ML estimates.

[ML-r2SCAN meta-GGA] ZnMoN2 (space group P6_3/mmc) (remark: without LO-TO splitting): highest optical phonon frequency at Γ = 749 cm-1
[ML-r2SCAN meta-GGA] LaCa2Si2N (space group P4/mmm), (0 0 1) slab: γ_surf = 0.8 J/m^2
[ML-r2SCAN meta-GGA] Ga (space group P4132), dilute Cu solute: solution energy relative to the elemental solute = 0.2 eV
[ML-r2SCAN meta-GGA] BaLuF5 (space group P-3m1): average electron effective mass = 0.6 m0
[ML-r2SCAN meta-GGA] MgCoSn4 (space group I4/mcm), (1 0 1) slab: work function φ = 4.1 eV
[ML-r2SCAN meta-GGA] Ti30B36C11 (space group P-62m), (10-10) slab: work function φ = 4.1 eV
[ML-r2SCAN meta-GGA] MgLu2O4 (space group Pnma), (3 0 2) slab: γ_surf = 1.2 J/m^2
[ML-r2SCAN meta-GGA] NdSm2As3O12 (space group P2_1): average electron effective mass = 0.5 m0
[ML-r2SCAN meta-GGA] Re3Si in contact with a-HfO2 (remark: a learned potential made the glass; this method failed a lab check): effective work function (EWF) = 4.1 eV
[ML-r2SCAN meta-GGA] CaLaCo2Pt8 (space group P6/mmm): shear elastic modulus = 73 GPa
[ML-r²SCAN with HSE06 band edges] diamond (111)–Lu interface (remark: this method failed a lab check): Ec − EF at the interface = 4.1 eV
[ML-r2SCAN meta-GGA] ordered Ga0.6Al0.4 (space group P4/mbm): ΔEf = 0.1 eV/atom
[ML-HSE06+SOC] Al0.3125Ga0.6875As0.5P0.5/AlAs on AlAs0.875Sb0.125(001) (remark: this method failed a lab check): valence band lineup (Al0.3125Ga0.6875As0.5P0.5 measured from AlAs) = 0.3 eV
[ML-r2SCAN meta-GGA] Na2CaGeO4 (space group Pmn2_1): shear elastic modulus = 24 GPa
[ML-r²SCAN with HSE06 band edges] Sc2WN4 (space group Pnma), N interstitial (remark: further charges may be stable): charge-state transition level (+/0) referenced to the VBM = 1.4 eV
[ML-r²SCAN and r²SCAN+rVV10] CdAlF4 (space group P-42c): static dielectric constant ε0 = 9
[ML-r2SCAN meta-GGA] largely disordered Mg3Nb on amorphous Al2O3 with 2 O/nm² between them (remark: a learned potential made the glass; this method failed a lab check): effective work function (EWF) = 3.3 eV
[ML-GGA-PBEsol] Zr2BeBN (space group P-6m2): bulk modulus = 213 GPa
[ML-r²SCAN with HSE06's shift] a-Hf0.68Zr0.23B0.09O1.955 (remark: a learned potential made the glass; this method failed a lab check): estimated Tauc-plot optical bandgap = 5.3 eV
[ML-r2SCAN meta-GGA] crystalline TaRe in contact with a-HfO2, with 4.5 O/nm² at the interface (remark: a learned potential made the glass; this method failed a lab check): effective work function (EWF) = 4.1 eV
[ML-r2SCAN meta-GGA] AlScO3 (space group R-3), (0001) slab: E_vac − E_VBM = 5.8 eV
[ML-HSE06+SOC] In0.5Al0.0625Ga0.4375Sb–Mg0.1875Zn0.8125Se heterointerface, (001) orientation, at the in-plane lattice constant of InP (remark: this method failed a lab check): conduction band lineup (Zn0.8125Mg0.1875Se measured from In0.5Al0.0625Ga0.4375Sb) = 0.0 eV
[an ML model of the study of adsorption in HSE06+D4 (starting from r²SCAN's structures)] ordered AgIn0.5Ga0.5S2 (space group I-42m), (1 0 2) slab: H adsorption energy (HSE06+D4) = 0.1 eV
[ML-r²SCAN with HSE06 band edges] magnesium selenide (MgSe) (space group Fm-3m), Tl replacing Mg, at the chemical potential limit most favorable to the defect (remark: further charges may be stable): midgap formation energy = 0.9 eV
[ML-r2SCAN meta-GGA] Ca2MgPt2 (space group Immm), calcium–magnesium anti-site defect pair, charge: 0: site-exchange energy for two neighboring atoms = 1.1 eV
[ML-r²SCAN+rVV10] Fe (110) on a CaSnO3 (001) substrate (remark: this method failed a lab check): interface separation energy = 2.6 J/m^2
[ML-r²SCAN+U+rVV10] Co(H2SO4)2·2H2O (space group P2_1/c): mh = 15 m0
[ML-r²SCAN+rVV10] a-Ge7S46Se47 (remark: a learned potential made the glass): mass density = 3.2 g/cm^3
[ML-r²SCAN+U] Li3FeSiO5 (space group Pna2_1) (remark: without LO-TO splitting): highest optical phonon frequency at Γ = 960 cm-1
[ML-HSE06 hybrid DFT] Cs2ThBr8 (space group C2/m): estimated E_gap = 3.5 eV
[ML-r2SCAN meta-GGA] Mg2ScInCu3Sn2 (space group P-3m1), (21-32) slab: work function φ = 4.0 eV
[ML-r2SCAN meta-GGA] amorphous La45Si35Al20 oxide (remark: a learned potential made the glass): formation energy E_f = -3.4 eV/atom